Calculated results with some random noise added

When a complex of a substitutional indium atom and a substitutional phosphorus atom in Ge is calculated with approximate HSE06, the binding energy (positive if they attract) (between neutral defects) is 1.71 eV. When a complex of zirconium-site scandium and zirconium-site tantalum in monoclinic ZrO2 is calculated with approximate HSE06, the binding energy (positive if they attract) (between neutral defects) is 4.12 eV. When a complex of zirconium-site aluminum and oxygen-site fluorine in monoclinic ordered Hf0.5Zr0.5O2 (space group Pc, monoclinic) (ordered alloy) is calculated with approximate HSE06, the binding energy (positive if they attract) (Fermi level at the conduction band's bottom) is 0.41 eV. When a complex of aluminum-site lanthanum and aluminum-site magnesium in corundum (Al2O3) is calculated with approximate HSE06, the binding energy (positive if they attract) (Fermi level at the valence band's top) is 0.19 eV.